Provenance: each value below was estimated by a machine-learned model emulating the named method, and none was calculated or measured. Some random noise has been added.

The surrogate r2SCAN value of the impurity-modified work of separation for the Cu(111)/TaSi2(0001) (C40 type) boundary decorated with carbon at an areal density of 3.8 nm^-2 (remark: not checked against measurements) is 2.47 J m⁻².
Evaluating the relaxed interfacial work of separation for Au(001) on ReB2(10-10) (rhenium diboride type) with 0.12 ML of hydrogen between them (remark: not checked against measurements) with surrogate r2SCAN gives about 2.3 J m⁻².
At the surrogate r2SCAN+rVV10 level, the relaxed film-substrate work of separation for a film of Mg(0001) on Ti-terminated Ti2AlN(0001) (211 MAX type) with hydrogen at an areal density of 5.0 nm^-2 at the interface (remark: this method has passed no lab check, and failed one on pairs that react) is 2.1 J m⁻².
Evaluating the relaxed adhesion energy (work per area to split the interface, minimized over which surface keeps the impurity) for Sb(0001) on CoSi(001) (FeSi type) with carbon at a dose of 9.4e14 cm^-2 between them (remark: this method has passed no lab check, and failed one on pairs that react) with surrogate r2SCAN+rVV10 gives 0.7 J m⁻².
The table lists the surrogate r2SCAN+rVV10 relaxed work of separation for a film of Ni(111) on VN(110) (rock salt type) with a sheet density of 8.4e14 carbon atoms per cm² at the interface (remark: this method has passed no lab check, and failed one on pairs that react) as 4.0 J m⁻².
In this work, the film-substrate work of separation (including relaxation, with the impurity remaining on the surface where it is more stable) for the interface between Ag(111) and Ta-terminated TaN(0001) (ε-TaN structure) containing hydrogen at an areal density of 4.3 nm^-2 (remark: not checked against measurements) at the surrogate r2SCAN level is 2.21 J m⁻².
Within the surrogate r2SCAN approximation, the relaxed work of adhesion for the In(101)-on-MoC(10-11) (tungsten carbide type) interface carrying an amount of sulfur equivalent to 1/2 ML (remark: not checked against measurements) takes the value 0.8 J m⁻².
If surrogate r2SCAN+rVV10 is used for the Pt(111)-on-LiCl(110) (rock salt type) interface carrying nitrogen at a coverage of 3/4 ML (remark: this method failed a lab check: a work of adhesion's change between two substrates), the resulting relaxed work of separation (impurity left on the energetically preferred surface) is 0.37 J m⁻².
At the surrogate r2SCAN level, the impurity-modified work of separation for the Y(0001)/MoB(112) (α-MoB type) interface after the addition of 7.8e14 atoms/cm² of chlorine (remark: not checked against measurements) is about 0.5 J m⁻².
